Values estimated by a neural network for known or invented materials:

With ML-r2SCAN+rVV10, we obtain for Fm-3m Co2MnGa (100) deposited on P63mc GaN (11-20) (remark: this method failed a lab check) a W_sep of 3.4 J m⁻².

Calculations on the (100) surface of MoCr22C6 in F-43m, no. 216 with ML-RPBE yield a DFT (RPBE) adsorption energy for H* of -0.9 eV.

With ML-r2SCAN+rVV10, we obtain for Ca8K in I4/mmm a shear modulus of 7 GPa.

Calculations on Pbca HfO2 (010) covered by Fm-3m TiN (100) with ML-r2SCAN+rVV10 with HSE06 band edges (remark: this method failed a lab check) yield an n-type SBH of 1.4 eV.

With ML-r2SCAN with HSE06 band edges, we obtain for an O interstitial (O_i) in ScAl2O4F in P32, no. 145 (remark: further charges may be stable) an ε(1+/0) − E_v of 1.1 eV.

Calculations on SrHfS3 in R3c, no. 161 with ML-HSE06+D3 (remark: without LO-TO splitting) yield a highest phonon wavenumber at q = 0 (without LO–TO splitting) of 423 cm-1.

Calculations on La18Zr2Mn3Te14Pb4S28 in P-1, no. 2 with ML-r2SCAN and PBEsol+U yield a high-frequency dielectric constant ε_∞ of 9.

With ML-r2SCAN and r2SCAN+rVV10, we obtain for Sr3Mg2Cd4Sb6 in P-3m1, no. 164 a static ε_r of 21.

With ML-r2SCAN+rVV10 with HSE06 band edges, we obtain for Pb (100)/1L-MoSSe (S side down) (remark: this method failed a lab check) an n-type SBH of 0.3 eV.

With ML-r2SCAN+rVV10, we obtain for monolayer SnO on Cu(111) a work per unit area to rigidly separate the interface of 1.3 J m⁻².

Calculations on Nb2PtSe6 in P-3m1 with ML-r2SCAN yield a compression modulus of 34 GPa.

Calculations on NdTi3V4O12 in R-3 with ML-r2SCAN+U yield an effective mass of electrons of 7 mₑ.

Calculations on the (110) surface of SrGa2S4 in Ama2, no. 40 with ML-r2SCAN yield an E_vac − E_VBM of 6.5 eV.

With ML-r2SCAN+rVV10 and PBEsol+U, we obtain for SbBSeS3 in P212121 a high-frequency dielectric constant ε_∞ of 7.8.

With ML-r2SCAN+rVV10 with HSE06 band edges, we obtain for substitutional Mg on the Si site (Mg_Si) in Na2ZnSiTe4 in I-42m, no. 121 (in the growth regime where the defect forms most readily) (remark: further charges may be stable) an E_form (E_F at midgap) of 1.1 eV.

Calculations on NaCl-type LuN with ML-r2SCAN yield an ε_∞ (r2SCAN) of 10.

With ML-r2SCAN, we obtain for NaBCl4 in Pm an effective mass (holes) of 5 mₑ.

Calculations on melt-quenched amorphous C-Si-N (41 at.% Si and 12 at.% N, balance C, mass density 2.732 g cm⁻³) with ML-r2SCAN+rVV10 (remark: a learned potential made the glass) yield an E of 260 GPa.

Calculations on Gd2SbO2 in Cmce, no. 64 with ML-r2SCAN yield a shear modulus of 35 GPa.

With ML-r2SCAN+rVV10 with HSE06 band edges, we obtain for R-3m Ge4As2Te7 (0001) deposited on Pbcn Rh2O3 (100) a valence band lineup (film measured from the substrate) of 1.0 eV.

With ML-r2SCAN, we obtain for a-SiO2/(P,Be)O_x/a-HfO2 (P:Be = 75:25 in the interlayer) (remark: a learned potential made the glass; this method failed a lab check; the HfO2 is largely crystalline) a threshold voltage shift ΔV_th of -0.31 V.

With ML-r2SCAN, we obtain for CsMgBe3F9 in P4/mmm, no. 123 a predicted VBM–CBM gap of 7.7 eV.

Calculations on amorphous S29Ga6Te65 with an ML model of a learned potential yield a density (d) of 5.0 g/cm³.

With ML-r2SCAN, we obtain for the (102) surface of Y3ZnGa2 in P4/mmm, no. 123 a workfunction of 3.4 eV.

Calculations on La0.6Si0.4O1.7 on a GaN substrate with ML-r2SCAN with hybrid band edges (remark: a learned potential made the glass; this method failed a lab check) yield a CBO (insulator relative to the semiconductor) of 2.6 eV.

Calculations on AgZn deposited on Si (110), with Zn segregation with ML-r2SCAN with HSE06 band edges (remark: this method failed a lab check) yield an n-type SBH of 0.6 eV.

With ML-r2SCAN, we obtain for the (10-12) surface of FrK2As in P-3m1, no. 164 an E_surf of 0.2 J m⁻².

With ML-r2SCAN+rVV10, we obtain for Sr8N5Br in I-4, no. 82 an effective mass (holes) of 3 mₑ.

Calculations on Pm-3m TbHg (100) deposited on Pbcn MgNb2O6 (010), lattice match 2 with ML-r2SCAN+rVV10 (remark: this method failed a lab check) yield a W_sep of 2.9 J m⁻².

Calculations on Mg on Ba's site in Ba2MgWO6 in P21/c (in the growth that favours it most) with ML-r2SCAN with HSE06 band edges (remark: further charges may be stable) yield an E_form (E_F at midgap) of 2.0 eV.

Calculations on a neutral O vacancy (V_O) in SrNd2BeO5 in Pna21, no. 33 (O-rich limit) with ML-r2SCAN yield an E_form of 6.7 eV.

Calculations on the (104) surface of SrNi2P2 in P4/nmm, no. 129 with ML-r2SCAN yield a workfunction of 3.6 eV.